At the ML-DFT (r2SCAN) level, Li$_{2}$Cd$_{4}$SiS$_{3}$O$_{16}$ in R3m, no. 160 shows an electronic contribution to the dielectric constant of 2.86.

According to ML-hybrid DFT (HSE06), Mg6ZnCoO8 in P4/mmm has an electronic contribution to the dielectric constant of 3.38.

According to ML-DFT (r2SCAN), TlY(AsO$_{4}$)$_{2}$ in I$\bar{4}$m2, no. 119 has an electronic contribution to the dielectric constant of 3.85.

According to ML-hybrid DFT (HSE06), Y$_{6}$FeSi$_{2}$S$_{14}$ in P3, no. 143 has an electronic contribution to the dielectric constant of 6.08.

According to ML-DFT (r2SCAN), CuPtTaO$_{6}$ in P4$_{2}$nm, no. 102 has an electronic part of the relative permittivity at the r²SCAN level of 14.3.

According to ML-r2SCAN+U and HSE06, PbVF$_{6}$ in P$\bar{1}$, no. 2 has an electronic contribution to the dielectric constant of 2.83.

At the ML-hybrid DFT (HSE06) level, ZnAl2Ge2O6 in P-31m shows an electronic contribution to the dielectric constant of 3.45.

According to ML-r2SCAN+U and HSE06, MgCoSn$_{2}$O$_{6}$ in R3, no. 146 has an electronic contribution to the dielectric constant of 3.85.

At the ML-r2SCAN+U and HSE06 level, KSrFe$_{3}$O$_{6}$ in P2/m, no. 10 shows an electronic contribution to the dielectric constant of 3.71.

According to ML-hybrid DFT (HSE06), Tb$_{2}$OF$_{4}$ in C2/c, no. 15 has an electronic contribution to the dielectric constant of 2.78.

According to ML-DFT (r2SCAN), Ba$_{24}$Zr$_{5}$ReO$_{36}$ in P$\bar{3}$, no. 147 has an electronic part of the relative permittivity at the r²SCAN level of 4.03.

According to ML-DFT (r2SCAN), BaLuAgS$_{3}$ in Cmcm, no. 63 has an electronic part of the relative permittivity at the r²SCAN level of 5.92.

According to ML-DFT (r2SCAN), BaTe$_{3}$O$_{8}$ in C2/c, no. 15 has an electronic contribution to the dielectric constant of 4.06.

At the ML-DFT (r2SCAN) level, K2SrNiN6O12 in C2 shows an electronic contribution to the dielectric constant of 2.56.

According to ML-DFT (r2SCAN), CdGa$_{4}$Cu$_{2}$GeSe$_{4}$S$_{6}$ in I$\bar{4}$, no. 82 has an electronic contribution to the dielectric constant of 7.40.

At the ML-hybrid DFT (HSE06) level, Ac$_{2}$SnTe$_{4}$ in R$\bar{3}$m, no. 166 shows an electronic contribution to the dielectric constant of 9.4.